crystal, symmetry, method, remark, result
BL ScHCl, -, ML-r2SCAN+rVV10, this method failed a lab check, energy per unit area required to separate the layers 0.232 J m⁻²
Ag16Ga8AlB7O32, I-4, ML-r²SCAN, -, direction-averaged phonon thermal conductivity of the isotopically pure crystal at room temperature from the Boltzmann transport equation with r2SCAN 1.04 W/m-K
YIn3 contact to N-terminated diamond (001), -, ML-r2SCAN with HSE06 band edges, this method failed a lab check, n-type Schottky barrier 3.36 eV
In0.125Al0.8125Ga0.0625As/In0.4375Al0.5625As0.9375P0.0625 on In0.5Al0.5As(001), -, ML-HSE06 + SOC, this method failed a lab check, E_v(In0.125Al0.8125Ga0.0625As) - E_v(In0.4375Al0.5625As0.9375P0.0625) -0.01 eV
NbNiHO4, R3m, ML-r2SCAN+U+rVV10, -, hole effective mass m_h* 3.3 m₀
HfCu3Si2, C2/m, ML-r²SCAN, -, ω_p 3.81 eV
"TiS contact to Si (001), with interfacial Pt", -, ML-r2SCAN with HSE06 band edges, this method failed a lab check, n-type Schottky barrier 0.50 eV
Si0.65625Ge0.34375/Si0.6875Ge0.3125 on Si0.5Ge0.5(001), -, ML-HSE06 + SOC, this method failed a lab check, E_c(Si0.6875Ge0.3125) - E_c(Si0.65625Ge0.34375) -0.03 eV
Sc6Pt5Ag(123) slab, Immm, ML-r²SCAN, -, WF 3.62 eV
Sb (0001)/Hf-terminated SrHfO3 (010) (orthorhombic perovskite type) stack, -, ML-r2SCAN+rVV10 with HSE06 band edges, -, n-type Schottky barrier 3.36 eV
K3B5O8(OH)2, Fdd2, ML-r²SCAN, -, estimated VBM–CBM gap 5.61 eV
"crystalline TaAuN2/a-ZrO2 gate stack, with 7 O/nm² at the interface", -, ML-r²SCAN, a learned potential made the glass, unrelaxed W_sep 3.67 J m⁻²
Ag3Sb contact to Ge (001), -, ML-r2SCAN with HSE06 band edges, this method failed a lab check, n-type Schottky barrier 0.62 eV
Ag4Cr5O17, P-1, ML-r²SCAN, -, direction-averaged phonon thermal conductivity of the isotopically pure crystal at room temperature from the Boltzmann transport equation with r2SCAN 0.66 W/m-K
La6PtSb2, P-62m, ML-HSE, -, estimated VBM–CBM gap 0.00 eV
amorphous AsTeSe (atomic ratio As:Te:Se = 14:36:50), -, ML-r2SCAN+D3, a learned potential made the glass, formation energy per atom (ΔE_f) 0.06 eV/atom